Learned estimates of DFT results for real and hypothetical materials (not calculations).

crystal, space group, case, method, remark, result
CaYMnNbO6, Pc, (10-1) surface, ML-r²SCAN, -, VBM depth below vacuum 4.39 eV
Ba2TiO4, P21/c, N on O's site, ML-HSE06, further charges may be stable, E(0/-) - E_VBM 2.57 eV
CdTe, P63mc, -, ML-r2SCAN and r2SCAN+rVV10, -, optical dielectric constant 7.27
tetragonal Ca2Cu3O4Cl2(001) slab, I4/mmm, from the bulk band edges, ML-HSE06, -, VBM depth below vacuum 6.61 eV
Ti20Al10.2Si4.9O65 glass, -, -, ML-r²SCAN, a learned potential made the glass, E_form -2.97 eV atom⁻¹
Ac2Sm3Si4, P21/c, (001) surface, ML-r²SCAN, -, surface formation energy 1.02 J/m2
orthorhombic LuScS3, Pnma, -, ML-r2SCAN+rVV10, -, bulk modulus B 84 GPa
Ti7AlAu2, R-3m, -, ML-r²SCAN, -, E_f -0.31 eV atom⁻¹